Learned estimates of DFT results for real and hypothetical materials (not simulated directly):

With ML-r2SCAN+rVV10, we obtain for tetragonal LaCuOS(102) grown on tetragonal TeO2(101), coincidence cell 2 (remark: this method failed a lab check) a work of separation of 0.85 J/m².
With ML-hybrid DFT (HSE06), we obtain for Tl2TiSe3 (C2/c, #15) an estimated band gap of 1.22 eV.
With ML-DFT (r2SCAN), we obtain for a CuTc electrode on a-SiO2 (remark: a learned potential made the glass) a unrelaxed work of separation of 0.62 J/m².
With an ML model of a dielectric-dependent hybrid + spin-orbit coupling, we obtain for the junction between β-Al1.5In0.25Ga0.25O3 and β-Al0.25In0.25Ga1.5O3 (substrate: β-AlIn0.25Ga0.75O3(001)) (remark: this method failed a lab check) an electron barrier from the first layer into the second of -0.87 eV.
With ML-r2SCAN+rVV10, we obtain for non-crystalline In2O3/Ga2O3-doped SnO2 (18 mol% In2O3 and 6.2 mol% Ga2O3) (remark: a learned potential made the glass) a formation energy of -1.78 eV/atom.
Calculations on non-crystalline BaO-Ta2O5-K2O (molar ratio 87:8.5:4.5) with ML-DFT (r2SCAN) (remark: a learned potential made the glass) yield a static dielectric constant of 16.5.
Calculations on Ac3BO6 (P21/c, #14) with ML-DFT (r2SCAN) yield a bulk modulus of 120 GPa.
With ML-r2SCAN+rVV10, we obtain for Mn2Ni3Pt4S12 (P21, #4) a shear modulus of 39.3 GPa.
With ML-hybrid DFT (HSE06), we obtain for N on O's site in La2MgGeO6 (R-3) (remark: further charges may be stable) a transition level above valence band (0/-1) of 2.02 eV.
Calculations on the stannous oxide (110) surface (Pmn21, #31) (from the bulk band edges) with ML-hybrid DFT (HSE06) yield an ionization energy of 5.28 eV.
With ML-DFT (r2SCAN), we obtain for Y12Al3In2SnPt6 (P1, #1) a bulk modulus of 82 GPa.
With ML-r2SCAN with hybrid band edges, we obtain for amorphous Hf0.7Nd0.3O1.85 on InGaAs2 (remark: a learned potential made the glass; this method failed a lab check; 4f levels left out) an electron barrier of 2.85 eV.